Crystal  Space group  Method  Result
CaLaO$_6$SbZn  Pc  ML-r2SCAN meta-GGA  predicted bandgap energy 3.53 eV
Ba$_7$O$_{21}$V$_6$(0001)  R$\bar{3}$  ML-RPBE  DFT-RPBE adsorption energy E$_{ads}$ of H -0.07 eV